Estimated by a model fitted to DFT

ML-predicted HSE06 run on monoclinic HfO2, single Li atom replacing Hf with I occupying one O site as its nearest neighbour (remark: shallow levels aren't counted) finished: +6/+4 level relative to the VBM = 0.63 eV
estimated hybrid DFT (HSE06) run on 4H-SiC, pair made of a vanadium interstitial and magnesium incorporated on the silicon sublattice (remark: shallow levels aren't counted) finished: transition level above valence band (0/-1) = 2.42 eV
surrogate HSE06 run on wurtzite GaN (P63mc), As_N-C_i complex finished: binding energy for all-neutral constituents = 0.3 eV
ML-predicted HSE06 run on theta-Al2O3 (C2/m), hafnium at an aluminum site paired with phosphorus in place of one aluminum atom finished: energy lowering upon pairing, Hf_Al(+1) + P_Al(+2) → Hf_Al–P_Al(+3) = -0.83 eV
ML-estimated r2SCAN run on ZrO2, Ti interstitial [+1], monoclinic finished: migration barrier = 2.68 eV
ML-HSE06 run on wurtzite AlN (P63mc), Ge_Al-Te_N complex (remark: shallow levels aren't counted) finished: ε(+2/0) above the valence band maximum = 3.77 eV